Machine-learning estimates, not calculations

| formula | symmetry | system | functional | result |
|---|---|---|---|---|
| wurtzite GaN | P63mc | Mn at an interstitial site adjacent to the B-on-Ga substitution | estimated HSE06 | energy gain upon B_Ga(0) + Mn_i(0) → B_Ga–Mn_i(0) 1.07 eV |
| low quartz (SiO2) | - | F on O's site next to interstitial Fe | ML-predicted HSE06 | binding energy (Fermi level at mid-gap) 0.62 eV |
| 4H-SiC | - | Te occupying one C site paired with substitutional Be on the Si site at nearest-neighbour distance | ML-HSE06 | neutral complex dissociation energy 6.81 eV |
| silicon | - | Be on Si's site next to Zn on Si's site | estimated HSE06 | binding energy associated with Be_Si(-2) + Zn_Si(+1) + h⁺ → Be_Si–Zn_Si(0) 1.5 eV |
| monoclinic HfO2 | P21/c | 1NN complex of the Hf vacancy with a single Mn atom replacing Hf | estimated HSE06 | energy lowering upon pairing, Mn_Hf(-2) + v_Hf(-4) → Mn_Hf–v_Hf(-6) -1.51 eV |
| orthorhombic Si2N2O | - | nearest-neighbor pair of Y at a Si site and Li replacing a Si atom | ML-predicted HSE06 | defect-pair binding energy for Li_Si(+1) + Y_Si(+1) → Li_Si–Y_Si(+2) 1.45 eV |
| HfZrO4 | Pc | Cd on the Hf site next to an Y atom occupying a Hf site, an ordered alloy | estimated HSE06 | binding energy (positive if they attract) (Cd_Hf(-2) + Y_Hf(-1) → Cd_Hf–Y_Hf(-3)) -0.26 eV |
| crystalline InGaZnO4, with Ga and Zn ordered in rows | - | W_In-W_In complex | ML-predicted HSE06 | binding energy for W_In(+1) + W_In(+2) → W_In–W_In(+3) -0.22 eV |
| zinc-blende BAs | - | Sr on B's site next to interstitial F | ML-HSE06 | energy released by the reaction Sr_B(+1) + F_i(+1) → Sr_B–F_i(+2) 0.92 eV |
| hafnon, HfSiO4 | - | V_Si vacancy beside a Sr atom occupying a Si site | ML-estimated HSE06 | binding energy of the pair in charge state -2 1.97 eV |
| bulk 2H-MoS2 | - | Ga-on-Mo substitution paired with the Ga_Mo substitutional defect at nearest-neighbour distance | ML-HSE06 | binding energy (positive if they attract) (Ga_Mo(-2) + Ga_Mo(-2) → Ga_Mo–Ga_Mo(-4)) -1.09 eV |
| zinc-blende GaAs | - | Be atom occupying a Ga site next to an extra, interstitial Mn atom | surrogate HSE06 | energy gain upon Be_Ga(-1) + Mn_i(0) → Be_Ga–Mn_i(-1) 0.22 eV |
| bixbyite In2O3 | Ia-3 | Zr_In-Na_i pair | ML-HSE06 | stabilization energy of the pair in Zr_In(+1) + Na_i(+1) → Zr_In–Na_i(+2) -0.33 eV |
| monoclinic Ga2O3 | - | nearest-neighbour configuration of Be substituting for Ga and a single Mo atom replacing Ga | ML-HSE06 | binding energy with the Fermi level at the conduction band's bottom 0.09 eV |
| tetragonal SrTiO3 | I4/mcm | Sn atom occupying a Sr site paired with a missing O atom | ML-predicted HSE06 | binding energy (positive if they attract) (Sn_Sr(+2) + v_O(+2) → Sn_Sr–v_O(+4)) 0.12 eV |
| wurtzite AlN | - | C occupying one N site with Nb on the Al sublattice as its nearest neighbour | ML-HSE06 | stabilization energy of the pair in C_N(-1) + Nb_Al(+2) → C_N–Nb_Al(+1) 2.03 eV |